Surrogate-model predictions for materials that may not exist

crystal & theory & remark & ideal work of separation [J/m2] \\
\hline
ZrIr$_3$(111) on top of Pt$_2$Si(112) & ML-r2SCAN+rVV10 & this method failed a lab check & 4.32 \\
As(0001) on top of Si(100), lattice match 2 & ML-r2SCAN+rVV10 & this method failed a lab check & 1.08 \\
PbTe(100) on top of BaSnO$_3$(110), lattice match 3 & ML-r2SCAN+rVV10 & this method failed a lab check & 0.67 \\
ZnAl$_2$S$_4$(110) on top of YBO$_3$(100), lattice match 2 & ML-r2SCAN+rVV10 & this method failed a lab check & 1.05 \\
Nb$_3$Te$_4$(10-10) on top of SiO$_2$(110) (I-42d) & ML-r2SCAN+rVV10 & this method failed a lab check & 1.36 \\
LaYO$_3$(110) on top of rhombohedral GeTe(11-20) & ML-r2SCAN+rVV10 & this method failed a lab check & 1.04 \\
Ru$_2$Si(001) on top of GaSb(110) & ML-r2SCAN+rVV10 & this method failed a lab check & 2.29 \\
Pm-3m ScAl3(110) on Pm-3m PbTiO3(110) & ML-r2SCAN+rVV10 & this method failed a lab check & 2.35 \\
C2/m As2Te3(201) on R-3m YOF(0001) & ML-r2SCAN+rVV10 & this method failed a lab check & 0.24 \\
Cu$_3$Al(100) on top of Ag$_3$Sn(100), lattice match 3 & ML-r2SCAN+rVV10 & this method failed a lab check & 2.23 \\
TlCl(110) on top of Ca$_3$V$_2$O$_8$(100) & ML-r2SCAN+rVV10 & this method failed a lab check & 0.74 \\
GaP(100) on top of PbZrO$_3$(100) & ML-r2SCAN+rVV10 & this method failed a lab check & 0.99 \\
Ca$_3$AsN(100) on top of GaAs(111)B & ML-r2SCAN+rVV10 & this method failed a lab check & 1.74 \\
I41md TaAs(001) on P63mc MgTe(11-20) & ML-r2SCAN+rVV10 & this method failed a lab check & 1.86 \\
MgAl$_2$C$_2$(10-11) on top of Bi$_2$GeTe$_4$(0001) & ML-r2SCAN+rVV10 & this method failed a lab check & 0.42 \\
LaNi$_2$(100) on top of Zn$_2$SnO$_4$(100) [spinel (110)] & ML-r2SCAN+rVV10 & this method failed a lab check & 3.28 \\